Output of a DFT surrogate (not first-principles results)

When amorphous Ga–Ge–S (22 at.% Ga, 55 at.% Ge and 23 at.% S) is calculated with ML-r2SCAN+rVV10 (remark: a learned potential made the glass), the formation energy is -0.12 eV/atom. When amorphous Co–Y (93 at.% Co and 7 at.% Y) is calculated with ML-r2SCAN (remark: a learned potential made the glass), the formation energy is 0.06 eV/atom. When amorphous Hf-Al-Si-O-N (cation ratio Hf:Al:Si = 62:22:16, N/(N+O) = 0.5) is calculated with ML-r2SCAN+rVV10 (remark: a learned potential made the glass), the formation energy is -2.47 eV/atom. When amorphous HfNbOx (Hf:Nb = 81:19) is calculated with ML-r2SCAN+rVV10 (remark: a learned potential made the glass), the formation energy is -3.55 eV/atom. We ran ML-r2SCAN+rVV10 on amorphous H46C19Si15O20 at 2.289 g/cm³ (remark: a learned potential made the glass) and found that its formation energy is -0.80 eV/atom. When amorphous Cu34B32Nb25Zr9 is calculated with ML-r2SCAN (remark: a learned potential made the glass), the formation energy is -0.18 eV/atom. When amorphous Hf₀.₆₃B₀.₂₁Y₀.₁₆Ox is calculated with ML-r2SCAN+rVV10 (remark: a learned potential made the glass), the formation energy is -3.55 eV/atom. We ran ML-r2SCAN on amorphous Co69Al16Ga15 (remark: a learned potential made the glass) and found that its formation energy is -0.05 eV/atom. We ran ML-r2SCAN+rVV10 on amorphous antimony-selenium (25 at.% Sb and 75 at.% Se) (remark: a learned potential made the glass) and found that its formation energy is -0.06 eV/atom. We ran ML-r2SCAN+rVV10 on amorphous Hf-Al-O-N (cation ratio Hf:Al = 72:28, N/(N+O) = 0.11) (remark: a learned potential made the glass) and found that its formation energy is -3.36 eV/atom. When amorphous gallium indium zinc oxide (Ga₀.₅₂In₀.₃₄Zn₀.₁₄O₁.₄₃) is calculated with ML-r2SCAN+rVV10 (remark: a learned potential made the glass), the formation energy is -1.87 eV/atom. We ran ML-r2SCAN+rVV10 on amorphous B–C (4 at.% B and 96 at.% C, mass density 3.221 g cm⁻³) (remark: a learned potential made the glass) and found that its formation energy is 0.57 eV/atom. When amorphous Fe–Ba–B (80 at.% Fe, 5 at.% Ba and 15 at.% B) is calculated with ML-r2SCAN (remark: a learned potential made the glass), the formation energy is 0.11 eV/atom. We ran ML-r2SCAN+rVV10 on amorphous Si79Zr8Mg7B6 oxynitride with 54% N (remark: a learned potential made the glass) and found that its formation energy is -1.90 eV/atom. We ran ML-r2SCAN+rVV10 on amorphous Si-B-Mg-O-N (cation ratio Si:B:Mg = 77:18:5, N/(N+O) = 0.2) (remark: a learned potential made the glass) and found that its formation energy is -2.45 eV/atom. We ran ML-r2SCAN on amorphous Zr–B–Te (65 at.% Zr, 25 at.% B and 10 at.% Te) (remark: a learned potential made the glass) and found that its formation energy is -0.38 eV/atom. When amorphous Mo–Zr–N–H (73 at.% Mo, 16 at.% Zr, 6 at.% N and 5 at.% H, mass density 2.781 g cm⁻³) is calculated with ML-r2SCAN+rVV10 (remark: a learned potential made the glass), the formation energy is 0.26 eV/atom. We ran ML-r2SCAN+rVV10 on amorphous Ge–Sb–Te (57 at.% Ge, 12 at.% Sb and 31 at.% Te) (remark: a learned potential made the glass) and found that its formation energy is 0.12 eV/atom. We ran ML-r2SCAN+rVV10 on amorphous C:H (47 at.% H, mass density 1.526 g cm⁻³) (remark: a learned potential made the glass) and found that its formation energy is 0.09 eV/atom. We ran ML-r2SCAN+rVV10 on amorphous Si40Al33Ti16Hf11 oxide (remark: a learned potential made the glass) and found that its formation energy is -3.16 eV/atom. When amorphous Co–Zr–Si–P (16 at.% Co, 8 at.% Zr, 71 at.% Si and 5 at.% P) is calculated with ML-r2SCAN (remark: a learned potential made the glass), the formation energy is -0.04 eV/atom. We ran ML-r2SCAN+rVV10 on amorphous La₀.₄₅Bi₀.₂₂P₀.₂Ta₀.₁₃Ox (remark: a learned potential made the glass) and found that its formation energy is -2.98 eV/atom. When amorphous Si₀.₆₁Al₀.₂₈Zr₀.₁₁Ox is calculated with ML-r2SCAN+rVV10 (remark: a learned potential made the glass), the formation energy is -3.07 eV/atom. When amorphous Si-B-Al-O-N (cation ratio Si:B:Al = 43:41:16, N/(N+O) = 0.47) is calculated with ML-r2SCAN+rVV10 (remark: a learned potential made the glass), the formation energy is -1.90 eV/atom. When amorphous La57Al31Fe12 oxide is calculated with ML-r2SCAN+rVV10 (remark: a learned potential made the glass), the formation energy is -3.43 eV/atom. We ran ML-r2SCAN+rVV10 on amorphous tin indium gallium oxide (Sn₀.₅In₀.₂₉Ga₀.₂₁O₁.₇₅) (remark: a learned potential made the glass) and found that its formation energy is -1.81 eV/atom. When amorphous Ba–As–Te (2 at.% Ba, 35 at.% As and 63 at.% Te) is calculated with ML-r2SCAN+rVV10 (remark: a learned potential made the glass), the formation energy is 0.09 eV/atom. We ran ML-r2SCAN+rVV10 on amorphous Al57Cu36Si7 oxide (remark: a learned potential made the glass) and found that its formation energy is -2.62 eV/atom. We ran ML-r2SCAN+rVV10 on amorphous Ge–As–Se (25 at.% Ge, 54 at.% As and 21 at.% Se) (remark: a learned potential made the glass) and found that its formation energy is 0.02 eV/atom. We ran ML-r2SCAN+rVV10 on amorphous indium tin gallium oxide (In₀.₄₃Sn₀.₃₈Ga₀.₁₉O₁.₆₉) (remark: a learned potential made the glass) and found that its formation energy is -1.81 eV/atom. We ran ML-r2SCAN+rVV10 on amorphous Si-B-Al-O-N (cation ratio Si:B:Al = 81:14:5, N/(N+O) = 0.06) (remark: a learned potential made the glass) and found that its formation energy is -2.78 eV/atom. When amorphous Ta₀.₅Ti₀.₂₈Al₀.₂₂Ox is calculated with ML-r2SCAN+rVV10 (remark: a learned potential made the glass), the formation energy is -3.12 eV/atom.